According to ML-DFT (r2SCAN), TlTi2(AsO4)3 (#167) has a hole effective mass mp* of 3.3 m0. At the ML-DFT (r2SCAN) level, La3Mg2Re5O10 (#187) shows a shear modulus of 87 GPa. At the ML-r²SCAN+rVV10 level, the SrGa4Cu3Ni3 (10-11) surface (#189) shows an E_surf of 1.48 J/m². At the ML-r²SCAN+rVV10 level, the NaBr (100) (Fm-3m)/TeO2 (101) (P41212) interface (remark: this method failed a lab check) shows an ideal work of separation (W_sep) of 0.32 J/m². At the ML-r²SCAN on a learned potential's paths level, N migration by the interstitial mechanism in SmNbN2 (Pnma) (path: the easiest) shows a diffusion energy barrier of 1.06 eV. At the ML model of a learned potential level, amorphous Al0.33Sc0.33Sr0.21Si0.13Ox shows a specific mass of 3.50 g cm⁻³. According to ML-r²SCAN+rVV10 on a learned potential's paths, migration of the B interstitial in TiB3O6 (#15) (ion charge: 3, path: the easiest) has a diffusion energy barrier of 1.08 eV. At the ML-r²SCAN with HSE06 band edges level, ZrIr2 on H-terminated diamond(110) (remark: this method failed a lab check) shows an electron barrier height of 4.53 eV. According to ML-r²SCAN+rVV10, the AlGaN2 (010) (Pmc21) [wurtzite (10-10)]/Si3N4 (11-20) (P63/m) interface (remark: this method failed a lab check) has an ideal work of separation (W_sep) of 2.62 J/m². According to ML-DFT (PBEsol), VTa2 (#164) has an electron-phonon resistivity at 300 K of 37.4 μΩ cm. According to ML-DFT (r2SCAN), a neutral Cu vacancy defect (Vac(Cu)) in SrCu3Ir4O12 (#204) (Cu-rich regime) has an E_f of 1.64 eV. According to ML-r²SCAN+rVV10 with HSE06 band edges, 1L α-In2Se3 (octahedral In down) supported on Td-MoTe2 (remark: this method failed a lab check) has an electron barrier height of -0.18 eV. At the ML-r²SCAN+rVV10 with HSE06 band edges level, the Ti (10-10) (P63/mmc)/TeO2 (110) (P41212) interface (remark: this method failed a lab check) shows an electron barrier height of 1.54 eV. At the ML-r²SCAN on a learned potential's paths level, O migration by the vacancy mechanism in Y3Sc5O12 (Ia-3d) (charge: -2, path: the easiest) shows a diffusion energy barrier of 0.53 eV. At the ML-DD-RSH-CAM level, La on Th's site in FrAgThS3 (Cmcm) (remark: further charges may be stable) shows an acceptor ionization energy (0/1−) of 0.73 eV. According to ML-r²SCAN+rVV10 with HSE06 band edges, 1L Sb2Te3 supported on Cr (110) (remark: this method failed a lab check) has an electron barrier height of -0.23 eV. At the ML-DFT (r2SCAN) level, La3Pt2Ga3 (#189) shows a predicted electronic band gap of 0.00 eV. At the ML-RPBE level, the Zr2MnSi (112) surface (#131) shows a RPBE-calculated hydrogen adsorption energy ΔE_H* of -1.02 eV. According to ML-r²SCAN+rVV10, monolayer InSe on RhTe2 has an energy per unit area to separate the interface into unrelaxed slabs of 0.29 J/m². According to ML-r²SCAN+rVV10, Zn5TeS4 (#82) has a heat of formation of -0.86 eV/atom. At the ML-DFT (r2SCAN) level, a neutral Ag vacancy in Ag3Ga(PO4)2 (C2/m) (Ag-rich) shows an E_f of 0.72 eV. At the ML-hybrid DFT (HSE06) level, Ca3Hg2O2N2 (#166) shows a static εr of 10.7. According to ML-DFT (r2SCAN), CuGa3SiN5 (#4) has a r2SCAN-calculated ε_inf of 6.90. According to ML-DFT (r2SCAN), Ti3Sb on top of HfO2, with 7 O/nm² at the interface (remark: a learned potential made the glass) has a work per unit area to separate the interface without relaxation of 3.40 J/m². According to ML-DD-RSH-CAM, Si on Ge's site in Na4GeO4 (P-1) (remark: further charges may be stable) has an acceptor ionization energy (0/1−) of 6.93 eV. At the ML-r²SCANh level, Be2Si3O8 (P4332) (remark: without LO-TO splitting) shows a highest phonon wavenumber at q = 0 (without LO–TO splitting) of 1092 1/cm. According to ML-DFT (r2SCAN), BaCa2I6 (#162) has a heat of formation of -1.92 eV/atom. At the ML-r²SCAN with hybrid band edges level, a Ca0.6Si0.4O1.02N0.25 gate dielectric on Ge (remark: a learned potential made the glass; this method failed a lab check) shows a conduction band offset (insulator relative to the semiconductor) of 2.72 eV. According to ML-r²SCAN+rVV10 with HSE06 band edges, the LiTl (110) (Pm-3m)/Si3N4 (10-10) (P63/m) interface (remark: this method failed a lab check) has an electron barrier height of 3.62 eV. According to ML-DFT (r2SCAN), a neutral Pt vacancy defect (Vac(Pt)) in CaHf2Si4Ni2Pt (#14) (Pt-rich regime) has an E_f of 3.18 eV. According to ML-DFT (r2SCAN), the (001) surface of Hf2RuPt (Cmcm) has an Ead of F using r²SCAN of -2.47 eV. At the ML-DFT (r2SCAN) level, YAs3N6 (#43) (temperature: 300) shows an isotopically pure average lattice thermal conductivity at room temperature (r2SCAN, BTE) of 4.6 W/mK.